Surrogate-model predictions

| Crystal | System | Functional | Binding energy (positive if they attract) (Ba_Si(+1) + P_C(+1) → Ba_Si–P_C(+2)) [eV] |
|---|---|---|---|
| 4H-SiC | Ba substitutional on Si neighboring a P substitutional on C (BaSi–PC) | ML-estimated HSE06 | 0.08 |